Compound  Symmetry  Case  Functional  Remark  Result
Ni6GaGe  Fm-3m  (111) surface  ML-r²SCAN  -  electron work function 4.82 eV
(010)-oriented InPO4 surface  #31  from the bulk band edges  ML-HSE06  -  ionization potential (IP) 9.89 eV
amorphous As76Ti24 oxide  -  -  ML-r²SCAN  a learned potential made the glass  predicted E_gap (incl. tail states) 3.08 eV
(2-1-13)-oriented Ag3SnTe3 surface  #148  -  ML-r²SCAN  -  surface formation energy 0.24 J/m^2
CaSi/InAlP2(001) Schottky contact  -  -  ML-r²SCAN  -  interfacial energy per unit area (γ_int) -0.53 J/m^2
Sm5Ni3C  Cmcm  -  ML-r²SCAN  -  G-modulus 23.7 GPa
La2Hf2O7  C2/m  interstitial H  an ML model of the study of a defect (r²SCAN, against HSE06's band edges, with one trapped carrier's self-interaction removed)  further charges may be stable  defect formation energy at mid-gap under the most favorable growth conditions 0.62 eV
interface between Ir3Y and a-HfO2  -  -  ML-r²SCAN  a learned potential made the glass  unrelaxed W_sep 3.04 J/m^2
(01-12)-oriented CO2 surface  #167  -  ML-r²SCAN  -  ionization potential (IP) 9.15 eV
Sr5Pr3Zn3Ga7Ag7  P-42m  -  ML-r²SCAN  -  formation energy per atom -0.39 eV/atom
Zr5Ti2MnO  #63  -  ML-r²SCAN  -  predicted band gap 0.00 eV
Sr2Si15Ru2  #166  -  ML-r²SCAN  -  G-modulus 67 GPa
SrZrxSn1−xO3 (x = 0.75)/YLuO3 interface, pseudomorphic on Sr0.5Pb0.5TiO3(001)  -  -  an ML model of a dielectric-dependent hybrid with spin–orbit coupling  this method failed a lab check  valence-band edge of the first layer above that of the second layer -1.09 eV
interface between Bi3Ti and a-HfO2  -  -  ML-r²SCAN  a learned potential made the glass  unrelaxed W_sep 0.77 J/m^2
Mg3ZnO4  Cm  Cr on Mg's site  ML-HSE06  further charges may be stable  trap level Et − Ev (−1/0) 4.44 eV
(013)-oriented WMoRhIr surface  #47  -  ML-RPBE  -  ΔE_C (RPBE) 1.36 eV